ML estimates for possibly hypothetical materials (not calculations).

formula & symmetry & case & theory & remark & trap level Et − Ev (−/0) [eV] \\
\hline
C3N6Sc2 & R-3c, no. 167 & Nb_Sc defect & ML-HSE06 hybrid DFT & further charges may be stable & 3.86 \\
Mg2N5SbW & P-1, no. 2 & V_N defect & ML-r2SCAN with HSE06 band edges & further charges may be stable & 2.68 \\
ordered AgInTe1.5Se0.5 & C2, no. 5 & N_Se defect & ML-DD-RSH-CAM & further charges may be stable & 0.05 \\
ordered Sr0.5Ca0.5P & P-62m, no. 189 & Si_P defect & ML-HSE06 hybrid DFT & further charges may be stable & 0.59 \\